Zr2TiAl6Hg3P12 (P2_1/c, no. 14) by ML-GGA-PBEsol => bulk modulus B 85 GPa
Y3Zr2BiIr6 (Fmm2, no. 42) by ML-r²SCAN => predicted energy band gap 0.0 eV
Hg2CdGa2Sn6I14Br2Cl8 (P-1) by ML-HSE06+D3 => predicted energy band gap 2.7 eV
Re2OsSi3 (P3) by ML-r²SCAN => plasma frequency ωp 2.2 eV
film of BeTe (110) [F-43m] on SiO2 (01-11) [P3_221] by ML-r²SCAN+rVV10 (remark: this method failed a lab check) => work per unit area to separate the interface into two free surfaces 1.0 J m-2
RhSi/β-Ga2O3 (100) stack by ML-r²SCAN with HSE06 band edges (remark: this method failed a lab check) => electron barrier height 0.4 eV
strontium monosilicide (010) (Cmcm, no. 63) by ML-r²SCAN => E_vac − EF 1.7 eV
Sc4Al4Ge3N10 (R3m, no. 160) by ML-r²SCAN and r²SCAN+rVV10 => ε∞ 6.7
Sc5TiZn6 (Cmmm, no. 65) by ML-r²SCAN => plasma energy ħω_p (r2SCAN) 3.0 eV
Tl (0001) on Li3PO4 (010) (lithiophosphate type) by ML-r²SCAN+rVV10 with HSE06 band edges => electron barrier height 4.1 eV
aluminum oxide bromide (Pmmn, no. 59) by ML-r²SCAN+rVV10 => hole mass 1.3 m_0
HgCd2OS2 (011) (Cmc2_1, no. 36) by ML-r²SCAN+rVV10 => ionisation energy 6.2 eV
Ca8Ge6SbAs (Pmc21) by ML-r²SCAN => enthalpy of formation -0.9 eV/atom
BeHfSb2O8 (101) (Immm, no. 71) by ML-r²SCAN => ionisation energy 7.6 eV
a-Te–Sc–Mg–O (22.7 at.% Te, 10.1 at.% Sc, 3.2 at.% Mg and 63.9 at.% O) by ML-HSE06 (remark: a learned potential made the glass) => predicted bandgap energy with band tails included 3.7 eV
a-Sn–La–O–N (30.9 at.% Sn, 4.2 at.% La, 58.4 at.% O and 6.5 at.% N) by ML-r²SCAN+rVV10 (remark: a learned potential made the glass) => density 6.5 g/cm^3
CuPd(110) on Y2SiO5(001) (X2 oxyorthosilicate structure) by ML-r²SCAN+rVV10 (remark: this method failed a lab check) => reversible work per unit area to separate the interface into two free surfaces 1.1 J m-2
calcium orthoarsenate (R-3m, no. 166), Cl at the O position by ML-HSE06 (remark: further charges may be stable) => ε(0/+1) − Ev 3.9 eV
Ti2VGa3 (Fd-3m, no. 227) by ML-r²SCAN => orientation-averaged linear expansion coefficient α(300 K) 11 ppm/°C
NbP (103) [I4_1md] on SrHfO3 (101) [Pnma] by ML-r²SCAN+rVV10 with HSE06 band edges (remark: this method failed a lab check) => electron barrier height 2.7 eV
Ti2O (0001) [P-3m1] on Cr2O3 (0001) [R-3c] by ML-r²SCAN+rVV10 with HSE06 band edges (remark: this method failed a lab check) => electron barrier height 1.2 eV
RhMoPt4 (P4/mmm, no. 123) by ML-r²SCAN => plasma frequency ωp 6.3 eV
LiAmCl3F (Pc, no. 7) by ML-r²SCAN => hole mass 13 m_0
LaAsSe3 (Pnma, no. 62) by ML-r²SCAN => conduction-band effective mass 0.4 m_0